- Sr2GeO4 [I4/m]: ML-r2SCAN electron Fröhlich parameter α_e 2.44
- Po3Se2Sr6Te [C2/m, #12]: ML-r2SCAN+rVV10 vibrational free energy at 100 K 8.8 meV/atom
- C4In4Na [P4/m, #83]: ML-r2SCAN+rVV10 cohesive energy of the solid 4.64 eV/atom
- O9SnV3 [P-1, #2]: ML-r2SCAN binding energy of the electron polaron 204 meV
- F19Ga6O4Sc3 [P2_1, #4]: ML-r2SCAN Debye temperature (Θ_D) 502 K
- BaErAgSe3 [Cmcm]: ML-r2SCAN+rVV10 and r2SCAN maximum IR mode intensity 362 km/mol
- B4BaBi2O10 [P2_1/c, #14]: ML-r2SCAN bulk modulus B 76 GPa
- Cs3Mg2Nd3NiO9 [Cmcm, #63]: ML-r2SCAN+U shifted to the HSE06 gap (remark: 4f levels left out) predicted blueshift of the absorption onset from the bandgap 0.338 eV
- Bi2La2PbPt4 [Cm, #8]: ML-r2SCAN+rVV10 bulk modulus B 89 GPa
- Al2SnO4F2 [Pnma]: ML-r2SCAN vibrational free energy at 600 K -14 meV/atom
- BaZn4Ge3 [I-4m2]: ML-r2SCAN largest principal plasma frequency 3.83 eV
- Rh2P [Fm-3m]: ML-r2SCAN elastic modulus c12 150 GPa
- Mn3Ni20Au6 [Fm-3m]: ML-r2SCAN zero-point vibrational energy (ZPVE) 32.7 meV/atom
- Ga4Mg5Si [P4/mmm, #123]: ML-r2SCAN interband contribution to ε_2 at 5 eV 2.71
- CuO17Ra3Si6Sr [Ama2, #40]: ML-r2SCAN+U volume 15.4 Å³/atom
- MnS4SeZn4 [I-4, #82]: ML-r2SCAN+rVV10 and PBEsol+U Δn 0.001
- Ge3Si13 [P1], Sb on Ge's site: ML-HSE06 (remark: further charges may be stable) (0/-) defect level below the bottom of the conduction band 0.01 eV
- AlHTe [P2_12_12_1, #19]: ML-r2SCAN band gap E_g neglecting spin-orbit coupling (r2SCAN) 2.53 eV
- ZrV2Ga4 [I4/mmm]: ML-r2SCAN interband contribution to ε_2 at 5 eV 13.8
- Al2As4Cu2Ni10Y [P-3m1, #164]: ML-r2SCAN+rVV10 volume 12.9 Å³/atom
- Cu2Ni(PO4)2 [P1]: ML-r2SCAN and HSE06 highest polar longitudinal optical phonon frequency 1192 cm-1
- Rh8Si2As [C2/m]: ML-r2SCAN imaginary permittivity ε″ at 633 nm 27.0
- Ca2Ge4NiRh [Amm2, #38]: ML-r2SCAN Young's modulus 92 GPa
- O4SiV2 [Pnma, #62]: ML-r2SCAN+U shifted to the HSE06 gap long-wavelength index of refraction 1.86
- Al8B4Co5Ge14Nb7 [Pbam, #55]: ML-r2SCAN absolute value of the spin polarization at E_F 1.3 %
- BiMnO3 [P6_3cm, #185]: ML-r2SCAN+U shifted to the HSE06 gap refractive index at 589 nm (E ⊥ c) 2.62
- NbCr4 [C2/m]: ML-r2SCAN imaginary permittivity ε″ at 633 nm 30.3
- bixbyite gadolinia, (111) face, from the bulk band edges: ML-r2SCAN electron affinity χ 1.69 eV
- Al3Ir2O14PaSr3 [P321, #150]: ML-r2SCAN predicted lowest direct bandgap including spin-orbit interaction 0.48 eV
- Sc5Tl7 [Cm, #8]: ML-r2SCAN+rVV10 cohesive energy of the solid 3.38 eV/atom
- AlCl12Ge3IMn2 [C2/m, #12]: ML-r2SCAN+U+rVV10 paramagnetic Curie temperature θ_p -15 K
- RbS4SnTl [Pm, #6]: ML-r2SCAN+rVV10 shifted to the HSE06 gap predicted blueshift of the absorption onset from the bandgap 0.249 eV